β-Al0.75In0.5Ga0.75O3/β-Al0.5Ga1.5O3 on β-Al0.25Ga1.75O3(001) | an ML model of a dielectric-dependent hybrid+SOC (remark: this method failed a lab check) | conduction band step from β-Al₀.₇₅In₀.₅Ga₀.₇₅O₃ to β-Al₀.₅Ga₁.₅O₃: 0.37 eV
Ca7EuP16 in P21/c | ML-r²SCAN and r²SCAN+rVV10 | static dielectric constant ε_0: 15.6
IrOsSbTeS2 in Pca21 | ML-DFT (r2SCAN) | CBM effective mass: 0.67 m0
Ag₂MnGeS₄ in #82 | ML-r²SCAN and HSE06 | static dielectric constant ε_0: 8.3
BeGaAsTe in #160 | ML-r²SCAN+rVV10 | static dielectric constant ε_0: 10.9
Pm-3m ScF3(110) on P63/m Ti3Se4(10-10) | ML-r²SCAN+rVV10 (remark: this method failed a lab check) | work of separation: 1.14 J/m2
Hf₂Ni₂Ir₂ZnIn in #115 | ML-DFT (r2SCAN) | bulk modulus B: 190 GPa
vanadium monoxide in #189, neutral vacant O site, O-rich conditions | ML-r²SCAN+U | formation enthalpy: 5.78 eV
Zr in Ti at 800 K | ML-DFT (r2SCAN) | Gibbs free energy of grain boundary segregation: -0.16 eV
KBa₂P in #166 | ML-r²SCAN+rVV10 | shear modulus G: 3.90 GPa
Al₉As₈N in #1 | ML-hybrid DFT (HSE06) | predicted bandgap energy: 1.64 eV
amorphous Sr49Ga40Ti11 oxynitride with 7% N | an ML model of a learned potential | volumetric mass density: 4.31 g/cm^3